Surrogate-model predictions

## 4H-SiC, Al on Si's site next to Te on C's site
surrogate HSE06 results
binding energy of the -1 complex: 0.43 eV

## monoclinic HfO2, La on Hf's site next to a vacancy of Hf
ML-predicted HSE06 results
binding energy (positive if they attract) (Fermi level at the conduction band's bottom): -0.21 eV